# ML estimates for possibly hypothetical materials

Calculations on I4/mmm ZrAl3(001) on I-4 BAsO4(100), fit 2 with ML-r2SCAN+rVV10 with HSE06 band edges (remark: this method failed a lab check) yield an electron barrier of 1.28 eV.
With ML-r2SCAN+rVV10 with HSE06 band edges, we obtain for C(110) (Fd-3m) contacted by PtSb(10-10) (P63/mmc), coincidence cell 2 (remark: this method failed a lab check) an electron barrier of 4.08 eV.
With ML-r2SCAN+rVV10 with HSE06 band edges, we obtain for Cmcm NbB(001) on P-62m CaAgAs(10-10) (remark: this method failed a lab check) an electron barrier of 0.01 eV.
Calculations on ZnSnAs2(110) (I-42d) contacted by Re(0001) (P63/mmc) with ML-r2SCAN+rVV10 with HSE06 band edges (remark: this method failed a lab check) yield an electron barrier of -0.03 eV.
Calculations on Pm-3m RuAl(100) on Pnma BeAl2O4(101), fit 2 with ML-r2SCAN+rVV10 with HSE06 band edges (remark: this method failed a lab check) yield an electron barrier of 4.05 eV.
Calculations on ThOTe(001) (P4/nmm) contacted by Zr3O(0001) (R-3c) with ML-r2SCAN+rVV10 with HSE06 band edges (remark: this method failed a lab check) yield an electron barrier of -0.29 eV.
Calculations on Xe(111) (Fm-3m) contacted by FePt(100) (P4/mmm) with ML-r2SCAN+rVV10 with HSE06 band edges (remark: this method failed a lab check) yield an electron barrier of 2.92 eV.
Calculations on Pnma TiSi(110) on I4122 CdAs2(110) with ML-r2SCAN+rVV10 with HSE06 band edges (remark: this method failed a lab check) yield an electron barrier of 0.21 eV.
With ML-r2SCAN+rVV10 with HSE06 band edges, we obtain for I4/mcm Ir3Si(001) on Pnnm In4Se3(010) (remark: this method failed a lab check) an electron barrier of 0.11 eV.
Calculations on P(010) (Cmce) contacted by Al(111) (Fm-3m) with ML-r2SCAN+rVV10 with HSE06 band edges (remark: this method failed a lab check) yield an electron barrier of 0.27 eV.
Calculations on MgO(100) (Fm-3m) contacted by Er(10-10) (P63/mmc) with ML-r2SCAN+rVV10 with HSE06 band edges (remark: this method failed a lab check; 4f levels left out) yield an electron barrier of 1.84 eV.
With ML-r2SCAN+rVV10 with HSE06 band edges, we obtain for SrWO4(001) (I41/a) contacted by Au(111) (Fm-3m) (remark: this method failed a lab check) an electron barrier of 2.27 eV.
Calculations on K3Bi(10-10) (P63/mmc) contacted by Ti5Te4(100) (I4/m) with ML-r2SCAN+rVV10 with HSE06 band edges (remark: this method failed a lab check) yield an electron barrier of 0.07 eV.
With ML-r2SCAN+rVV10 with HSE06 band edges, we obtain for NiO(100) (Fm-3m) contacted by HfN(100) (Fm-3m) (remark: this method failed a lab check) an electron barrier of 2.03 eV.
Calculations on GeSe(11-20) (R3m) contacted by ZrSi2(010) (Cmcm) with ML-r2SCAN+rVV10 with HSE06 band edges (remark: this method failed a lab check) yield an electron barrier of 0.60 eV.
Calculations on GeAsSe(001) (Pnna) contacted by TaGe2(10-11) (P6222) with ML-r2SCAN+rVV10 with HSE06 band edges (remark: this method failed a lab check) yield an electron barrier of 0.93 eV.
Calculations on Pm-3m LaCd(111) on Cmc21 Al4CO4(110) with ML-r2SCAN+rVV10 with HSE06 band edges (remark: this method failed a lab check) yield an electron barrier of 1.73 eV.
Calculations on Cmcm CaAg(001) on Pnma YAlO3(001) with ML-r2SCAN+rVV10 with HSE06 band edges (remark: this method failed a lab check) yield an electron barrier of 2.81 eV.
With ML-r2SCAN+rVV10 with HSE06 band edges, we obtain for ZnSiN2(100) (Pna21) contacted by RuB2(110) (Pmmn) (remark: this method failed a lab check) an electron barrier of 2.29 eV.
With ML-r2SCAN+rVV10 with HSE06 band edges, we obtain for Pm-3m FeCo(110) on P63/mmc CuScO2(10-10) (remark: this method failed a lab check) an electron barrier of 1.88 eV.
Calculations on AlGaN2(010) (Pmc21) [wurtzite (10-10)] contacted by NbB2(11-20) (P6/mmm) with ML-r2SCAN+rVV10 with HSE06 band edges (remark: this method failed a lab check) yield an electron barrier of 1.84 eV.
Calculations on I4/mmm TiAl3(001) on Ia-3 AgSbF6(110) with ML-r2SCAN+rVV10 with HSE06 band edges (remark: this method failed a lab check) yield an electron barrier of 0.21 eV.
Calculations on InPO4(011) (Cmcm) contacted by HfSi(001) (Pnma) with ML-r2SCAN+rVV10 with HSE06 band edges (remark: this method failed a lab check) yield an electron barrier of 1.09 eV.
Calculations on PbTiO3(100) (P4mm) contacted by Pt2Si(100) (I4/mmm) with ML-r2SCAN+rVV10 with HSE06 band edges (remark: this method failed a lab check) yield an electron barrier of 0.91 eV.
Calculations on P4/mmm MnPt(101) on Fm-3m Li2O(111), fit 2 with ML-r2SCAN+rVV10 with HSE06 band edges (remark: this method failed a lab check) yield an electron barrier of 4.35 eV.
With ML-r2SCAN+rVV10 with HSE06 band edges, we obtain for Sr2GeSe4(100) (Ama2) contacted by Au(110) (Fm-3m) (remark: this method failed a lab check) an electron barrier of 0.83 eV.
Calculations on Cu2WS4(001) (I-42m) contacted by SrSn2As2(0001) (R-3m) with ML-r2SCAN+rVV10 with HSE06 band edges (remark: this method failed a lab check) yield an electron barrier of 0.29 eV.
Calculations on SnTe(111) (Fm-3m) contacted by PaAs(100) (Fm-3m) with ML-r2SCAN+rVV10 with HSE06 band edges (remark: this method failed a lab check) yield an electron barrier of 0.06 eV.
With ML-r2SCAN+rVV10 with HSE06 band edges, we obtain for CaF2(111) (Fm-3m) contacted by Pt3Ge2(100) (Pnma), coincidence cell 3 (remark: this method failed a lab check) an electron barrier of 4.01 eV.
Calculations on YScO3(110) (Pnma) contacted by Hf(0001) (P63/mmc) with ML-r2SCAN+rVV10 with HSE06 band edges (remark: this method failed a lab check) yield an electron barrier of 1.90 eV.
With ML-r2SCAN+rVV10 with HSE06 band edges, we obtain for Rb2O(100) (Fm-3m) contacted by Ca(110) (Fm-3m) (remark: this method failed a lab check) an electron barrier of 1.99 eV.
With ML-r2SCAN+rVV10 with HSE06 band edges, we obtain for AlInN2(010) (Pmc21) [wurtzite (10-10)] contacted by W5Si3(110) (I4/mcm) (remark: this method failed a lab check) an electron barrier of 0.37 eV.